Surrogate-model predictions

According to ML-estimated r2SCAN+rVV10, I4/mmm In(110) on Pm-3n Mo3Ge(100) has a work of separation of 2.73 J/m².
At the ML-estimated r2SCAN+rVV10 level, Bi2O2Se(101) (I4/mmm) covered by SrAgP(0001) (P6_3/mmc) shows a work of separation of 1 J/m².